Estimates, from a fitted model

ML-estimated highest zone-center phonon frequency [THz]
Sr5Mn2Ge5O17, 25.6
Sm4Au2Se9, 6.46
O4Br2, 27.0
S2Bi2Se, 7.12
Nb3CoO6, 22.1
Co2TiS4, 11.6
BrCoS, 13.0
Ge0.7Si0.3O2 (Pa-3), 31.0
Nd4TiS4O4, 17.2
La2Hf0.1Zr1.9O7, 22.7
RbAl (P2_12_12_1), 9.48
Nb2Cd3O8, 24.0
FeNa2SO5, 37.6
RbAl0.01B0.99H4, 70.2
Ba2CuO3, 14.8
CdSiN2, 28.9
CoVMoO7, 29.8
LaSiPd, 9.27
AgB2W3O12, 40.8
Sn0.71Mn0.29O2 (P4_2/mnm), 23.0
Nd0.8O3ScSm0.2, 20.3
MnNi2O4, 19.6
Si3NiIr2.64P1.36 (I-42m), 15.6
NbNiS4, 13.5